Properties predicted by machine learning (not calculations)

Calculations on amorphous silicon yttrium scandium oxynitride (Si0.56Y0.27Sc0.17O1.229N0.367) with ML-HSE06 (remark: a learned potential made the glass) yield a predicted energy gap including band tails of 4.56 eV.